ML estimates for real and hypothetical materials.

When Sr4GaP4 (P42/nmc) is calculated with ML-PBEsol, the resistivity at 300 K is 109 μΩ cm. We ran ML-r2SCAN with HSE06 band edges on the PtCoO2/ZnO(10-10) interface (remark: this method failed a lab check) and found that its electron barrier is 1.25 eV. When Pd3Sn(100) (Pm-3m) on top of Al5C3N(0001) (P63/mmc) is calculated with ML-r2SCAN+rVV10 with HSE06 band edges (remark: this method failed a lab check), the electron barrier is 1.05 eV. We ran ML-r2SCAN on Ni0.81Zr0.07Nb0.04P0.08 amorphous alloy (remark: a learned potential made the glass; the modulus is about 15% above a fully relaxed glass's) and found that its Young's modulus is 125 GPa. When a (12-32)-oriented Y2Sc3In5Te15 surface (P3m1) (from the bulk band edges) is calculated with ML-HSE06, the ionization potential is 5.42 eV. We ran ML-r2SCAN+rVV10 on monolayer BiOBr on Pd(111) and found that its unrelaxed work of separation is 0.65 J/m². We ran ML-r2SCAN on the GdSi/CdS(10-10) interface and found that its interface energy is -1.18 J/m². When BiCd2SbI4 (R3m) is calculated with ML-r2SCAN+rVV10, the shear modulus is 9.2 GPa. We ran ML-HSE06 on Ca14Si14Sb7As22 (F-43m) and found that its estimated band gap is 0.00 eV. We ran ML-r2SCAN on CsTe6Ir3O6 (P3m1) and found that its estimated band gap is 0.43 eV. When a film of Ag(001) on MoB2(10−14) is calculated with ML-r2SCAN+rVV10 (remark: this method failed a lab check), the work of separation is 2.35 J/m². When a-Si0.4Ba0.26Zr0.18Al0.16O1.66 is calculated with ML-r2SCAN (remark: a learned potential made the glass), the static dielectric constant is 10.2. We ran ML-r2SCAN on a neutral hafnium vacancy defect (Vac_Hf) in Hf2O(AsO4)2 (Cmce) (under hafnium-rich conditions) and found that its formation energy is 16.49 eV. We ran ML-r2SCAN on Tl2NiNp3O12 (C2/m) and found that its hole mass is 17.6 m_e. We ran ML-r2SCAN on Ru4Zn3Sn (Im-3m) and found that its estimated band gap is 0.00 eV. We ran ML-r2SCAN on a crystalline Ti3HfC4 gate on a-SiO2 (remark: a learned potential made the glass; this method failed a lab check) and found that its effective work function is 4.55 eV. We ran ML-r2SCAN+U on RbMnO2 (P-1) and found that its shear modulus is 22.4 GPa. We ran ML-r2SCAN+rVV10 on beryllium diazide (R-3m) (remark: without LO-TO splitting) and found that its highest zone-center phonon frequency is 2487 cm⁻¹. When Co5AgTe2S6 (Fdd2) is calculated with ML-r2SCAN (remark: without LO-TO splitting), the highest zone-center phonon frequency is 402 cm⁻¹. When Cs2Hf3OF12 (R-3m) (300 K) is calculated with ML-r2SCAN, the isotopically pure lattice thermal conductivity is 1.30 W/(m K). We ran ML-r2SCAN+rVV10 with HSE06 band edges on Ga3PO7(11-20) (R3m) on a MoSe2(0001) (P63/mmc) substrate and found that its valence offset (film less substrate) is -2.74 eV. We ran ML-r2SCAN with hybrid band edges on a film of a-Ga0.8Y0.2O1.29N0.14 on 4H-SiC (remark: a learned potential made the glass; this method failed a lab check) and found that its electron barrier is -0.73 eV. When a neutral Ti vacancy in Ba7Ti13Co5Pt15 (R-3m) (Ti-rich) is calculated with ML-r2SCAN, the formation energy is 1.93 eV. When R-3m RbHoSe2(0001) on P-3m1 CaMg2N2(0001), fit 2 is calculated with ML-r2SCAN+rVV10 with HSE06 band edges (remark: 4f levels left out), the valence offset (film less substrate) is 1.76 eV. We ran ML-r2SCAN+rVV10 on monolayer GaS on Ir(100) and found that its unrelaxed work of separation is 1.44 J/m². We ran ML-r2SCAN+rVV10 with HSE06 band edges on Co2B(110) (I4/mcm) on top of TlInSe2(100) (I4/mcm) (remark: this method failed a lab check) and found that its electron barrier is 0.07 eV. We ran ML-r2SCAN on Pt in the Co matrix (T = 400 K) and found that its free energy of segregation to grain boundaries is -0.32 eV. We ran ML-r2SCAN, quasi-harmonic to first order on TaAl5Ni6Hg2 (Pnma) and found that its mean linear thermal expansion at 300 K by r2SCAN is 12.7 10⁻⁶/K. We ran ML-r2SCAN with HSE06's shift on amorphous Al65Hf21Si14 oxynitride with 19% N (remark: a learned potential made the glass; this method failed a lab check) and found that its estimated Tauc gap is 4.81 eV. When a-Si0.89Te0.08Ge0.03O2 is calculated with ML-r2SCAN with HSE06's shift (remark: a learned potential made the glass; this method failed a lab check), the estimated Tauc gap is 5.48 eV. When Hg2As2O7 (C2/m) is calculated with ML-r2SCANh (remark: without LO-TO splitting), the highest zone-center phonon frequency is 927 cm⁻¹. We ran ML-r2SCAN on Mn4FeNi4P2Pd15 (C2/m) and found that its formation energy is -0.31 eV per atom.